| compound | symmetry | method | average linear thermal expansivity at T = 300 K [ppm/°C] |
|---|---|---|---|
| manganese diboride | P6/mmm | ML-r²SCAN | 8.2 |